Machine-learning estimates, not calculations

We ran ML-HSE06 on Be replacing Hf adjacent to W replacing Hf in monoclinic HfO2 in P21/c, #14 (remark: shallow levels aren't counted) and found that its trap level E_t − E_v (-2/-3) is 5.31 eV. When As on Al's site next to Ba on Al's site in alpha-Al2O3 in R-3c is calculated with estimated HSE06, the association energy (E_F at midgap, energy cost of separating the pair) is 1.03 eV. We ran ML-estimated HSE06 on P on Ge's site next to interstitial Li in diamond-cubic Ge in Fd-3m and found that its association energy ((P_Ge-Li_i)[+2] formed from P_Ge[+1] + Li_i[+1], energy cost of separating the pair) is -0.38 eV. We ran ML-predicted HSE06 on Ga replacing C adjacent to Te replacing Si in zinc blende SiC (remark: shallow levels aren't counted) and found that its trap level E_t − E_v (+2/+1) is 0.31 eV. We ran ML-estimated HSE06 on Be replacing Ga adjacent to a Cu interstitial defect in monoclinic Ga2O3 (remark: shallow levels aren't counted) and found that its trap level E_t − E_v (+2/+1) is 0.48 eV. We ran surrogate HSE06 on Lu on Zr's site next to W on Hf's site in HfZrO4 in Pc (an ordered alloy) and found that its association energy ((Lu_Zr-W_Hf)[+1] formed from Lu_Zr[-1] + W_Hf[+2], energy cost of separating the pair) is 0.48 eV. We ran surrogate HSE06 on Mn on In's site next to S on O's site in bixbyite In2O3 in Ia-3 (remark: shallow levels aren't counted) and found that its trap level E_t − E_v (+2/0) is 1.74 eV. We ran ML-estimated HSE06 on Ba on Zr's site next to N on O's site in monoclinic ZrO2 in P21/c (remark: shallow levels aren't counted) and found that its trap depth E_c − E_t (+3/+2) is 3.7 eV. When a substitutional Sb atom adjacent to a Cl interstitial defect in diamond (C) is calculated with ML-predicted HSE06, the association energy ((Sb_C-Cl_i)[+2] formed from Sb_C[+1] + Cl_i[+1], energy cost of separating the pair) is -0.95 eV. We ran ML-estimated HSE06 on Mg on In's site next to Re on In's site in zinc-blende InP in F-43m and found that its association energy ((Mg_In-Re_In)[-1] formed from Mg_In[-1] + Re_In[0], energy cost of separating the pair) is 0.04 eV. When Al on Si's site next to interstitial N in alpha-quartz SiO2 in P3221 is calculated with ML-estimated HSE06, the association energy ((Al_Si-N_i)[-1] formed from Al_Si[-1] + N_i[0], energy cost of separating the pair) is 0.19 eV. When Na replacing Ge adjacent to Sb replacing Ge in hexagonal GeO2 is calculated with surrogate HSE06, the association energy (neutral defects, energy cost of separating the pair) is 4.3 eV. When a Be interstitial defect adjacent to a Cr interstitial defect in alpha-GaN is calculated with ML-predicted HSE06, the association energy (neutral defects, energy cost of separating the pair) is 1.03 eV. When Ni replacing Si adjacent to S replacing O in sinoite (Si2N2O) is calculated with ML-HSE06, the association energy ((Ni_Si-S_O)[-2] formed from Ni_Si[-2] + S_O[0], energy cost of separating the pair) is 1.01 eV. When interstitial Mo diffusion in rutile SnO2 (6+ charge state) is calculated with surrogate HSE06, the migration barrier is 1.33 eV. We ran estimated HSE06 on Mo replacing Ca adjacent to a C interstitial defect in α-CaF2 and found that its association energy ((Mo_Ca-C_i)[-3] formed from Mo_Ca[-2] + C_i[-1], energy cost of separating the pair) is 1.09 eV.